Machine-learning estimates, not calculations

Calculations on a Ca-for-Al substitution paired with a missing Al atom in theta-Al<sub>2</sub>O<sub>3</sub> with ML-predicted hybrid DFT (HSE06) (remark: shallow levels aren't counted) yield a trap level E<sub>t</sub> − E<sub>v</sub> (0/−) of 1.48 eV.
Calculations on Br on O's site next to Sr on Hf's site in HfO2 (Pca21) with ML-estimated hybrid DFT (HSE06) (remark: shallow levels aren't counted) yield a trap level E<sub>t</sub> − E<sub>v</sub> (+/−) of 1.31 eV.